All results below come from a machine-learned surrogate that estimates what the named method would give; none is a calculation or measurement. Some random noise has been added.

For the binding energy (positive if they attract) (between neutral defects) for a defect pair of substitutional nickel on the zirconium site and chromium at an interstitial site (Ni(Zr)–Cr(i)) in monoclinic ZrO2, the ML-predicted HSE value is about 6.11 eV.
The ML-predicted HSE data give the binding energy (neutral pair from neutral constituents, positive means attraction) for the (Pd_In + Li_i) complex in indium(III) phosphide as 0.8 eV.
Q: What is the ML-predicted HSE binding energy E$_{b}$ for neutral pair from neutral constituents (positive if bound) for C on N's site next to interstitial Cr in BN (F-43m)? A: 5.20 eV.
Entry for the Te–Sr complex (Te_{O}–Sr_{Y}) in cubic yttrium oxide (Ia-3, no. 206): ML-predicted HSE binding energy (positive if they attract) (between neutral defects) = about 0.80 eV.
At the ML-predicted HSE level, the pair binding energy for the nearest-neighbour pair of one C atom in place of a host S atom and Al on the Mo sublattice in single-layer MoS2 (remark: all defects neutral) is 1.5 eV.
In the ML-predicted HSE description of As_Se–P_Se in 2H-tungsten diselenide (P6_3/mmc), the pair binding energy for neutral pair from neutral constituents (energy released on pairing) is about 0.34 eV.
The entry for a nearest-neighbor Cd_Si–S_N pair in beta-Si3N4 records the ML-predicted HSE E_b (neutral pair from neutral constituents, energy released on pairing) as about 5.5 eV.
